Estimated by a model fitted to DFT

## Pd(001)/SiO₂(101) (α-cristobalite structure) stack
surrogate r2SCAN+rVV10 results
remark: this method failed a lab check: a work of adhesion's change between two substrates
reversible work per unit area to separate the interface into two free surfaces: 0.37 J/m2

## C(100) (Fd3̄m)/MgSc₂S₄(100) (Fd3̄m) interface
surrogate r2SCAN+rVV10 results
work per unit area to separate the interface into two free surfaces: 2.43 J/m2